Estimates, from a fitted model

# ML-estimated band-gap energy [electronvolts]; ML-estimated point of fusion [K]; ML-estimated volume per atom V₀ [Å³]
ScB3MoN6 = 2.68, 1647, 11.0
CsBaGdS3 = 3.67, 1739, 31
Ca2Sr2B4O10 = 6.26, 1571, 12.2
Al3Zn3In9NiS22 = 2.24, 1346, 22
Al1.28Fe0.72O3 = 2.59, 1920, 9.7
Ti0.98Sb0.02O2 [P42/mnm] = 3.13, 2085, 10.5
GaBi4AsS9 = 1.35, 976, 24
Nd2MoTe2O10 = 3.35, 1407, 14.5
Cs0.3Rb0.7Bi3Se5 = 0.50, 1013, 31
As2WS2O10 = 3.51, 669, 14.2
Ga0.97I0.03N = 3.21, 2254, 11.8
Sr3Bi0.99Sb0.01N = 0.87, 1706, 28
HgDyCuSe3 = 1.42, 1228, 24
MgAg2Bi2Se5 = 0.65, 1056, 25
Cs2MgSn3S8 = 2.61, 1027, 29
GeI4O12 = 3.87, 717, 14.9